Properties predicted by machine learning for known or invented materials.

Within ML-r²SCAN+rVV10, the (010) surface of As1 Se6 Y3 (Cmc21, orthorhombic) is found to have an ionization potential of 5.65 eV.
Ni1 O2 Zn1 (P4/m, tetragonal) was studied in ML-HSE06, where its static dielectric constant equals 8.8.
ordered SrGa3.5Al0.5 (P-4m2, tetragonal) was studied in ML-r²SCAN, where its bulk modulus equals 58 GPa.
Within ML-r²SCAN with HSE06 band edges, Sr-site Sc (ScSr) in Ba3 O7 Sr4 (Immm, orthorhombic) (growth conditions giving the lowest defect formation energy) (remark: further charges may be stable) is found to have a formation energy with Fermi level in mid gap of -0.54 eV.